Predictions of a model fitted to DFT for possibly hypothetical materials (not first-principles results).

Crystal	Functional	Remark	Form. energy [eV atom⁻¹]
amorphous Mg61As28Ta11 oxide	ML-r2SCAN meta-GGA	a learned potential made the glass	-2.65
non-crystalline Si0.51Mg0.42Ti0.07O0.84N0.493	ML-r2SCAN meta-GGA	a learned potential made the glass	-2.22
non-crystalline Ge16Si13Te57Se14 (at.%)	ML-r2SCAN+D3	a learned potential made the glass	-0.02
non-crystalline Si0.81La0.19O1.316N0.393	ML-r2SCAN meta-GGA	a learned potential made the glass	-2.58
non-crystalline Si0.44La0.32Y0.18Sc0.06O0.933N0.525	ML-r2SCAN meta-GGA	a learned potential made the glass	-2.68
non-crystalline Si0.71La0.26Y0.03O1.006N0.566	ML-r2SCAN meta-GGA	a learned potential made the glass	-2.44
non-crystalline As29S71 (at.%)	ML-r2SCAN+D3	a learned potential made the glass	-0.01
non-crystalline (Al2O3)0.238(SiO2)0.411(MgO)0.265(Sc2O3)0.086	ML-r2SCAN meta-GGA	a learned potential made the glass	-3.10
non-crystalline Ge27Sb7Te47S19 (at.%)	ML-r2SCAN+D3	a learned potential made the glass	-0.04
non-crystalline (SiO2)0.649(La2O3)0.209(Al2O3)0.142	ML-r2SCAN meta-GGA	a learned potential made the glass	-3.25
non-crystalline (Y2O3)0.316(MgO)0.566(TiO2)0.118	ML-r2SCAN meta-GGA	a learned potential made the glass	-3.24
non-crystalline Sc29Sb35Se36 (at.%)	ML-r2SCAN+D3	a learned potential made the glass	-0.84
amorphous La49Sr32Si19 oxide	ML-r2SCAN meta-GGA	a learned potential made the glass	-3.36
non-crystalline (SiO2)0.99(Al2O3)0.01	ML-r2SCAN meta-GGA	a learned potential made the glass	-2.91
amorphous Si53Y47 oxynitride with 40% N	ML-r2SCAN meta-GGA	a learned potential made the glass	-2.56
non-crystalline Y9Ge9S82 (at.%)	ML-r2SCAN+D3	a learned potential made the glass	-0.28
non-crystalline Si15Sb31Te54 (at.%)	ML-r2SCAN+D3	a learned potential made the glass	0.03
non-crystalline (SiO2)0.824(Y2O3)0.118(Al2O3)0.059	ML-r2SCAN meta-GGA	a learned potential made the glass	-3.10
amorphous 49.6Al2O3–27.4Nb2O5–17.7SiO2–5.3TiO2 (mol%)	ML-r2SCAN meta-GGA	a learned potential made the glass	-2.97
amorphous Ge19Sb4Te77	ML-r2SCAN+D3	a learned potential made the glass	0.08
non-crystalline Si0.58Ta0.37Y0.05O1.625N0.357	ML-r2SCAN meta-GGA	a learned potential made the glass	-2.56
non-crystalline Si24As14Sb13S49 (at.%)	ML-r2SCAN+D3	a learned potential made the glass	-0.37
non-crystalline In0.92Ti0.08O1.384N0.104	ML-r2SCAN meta-GGA	a learned potential made the glass	-1.87
non-crystalline (Y2O3)0.504(SiO2)0.376(TiO2)0.12	ML-r2SCAN meta-GGA	a learned potential made the glass	-3.47